Machine-learning estimates, not calculations

LaMg3(110) [Fm-3m]/Cu6Sn5(001) [C2/c] interface; surrogate r²SCAN+rVV10; work of separation: 2.11 J/m²
LuRh2(111) [Fd-3m]/SiC2N4(111) [Pn-3m] interface; surrogate r²SCAN+rVV10 (remark: this method failed a lab check: work of separation); work of separation: 1.96 J/m²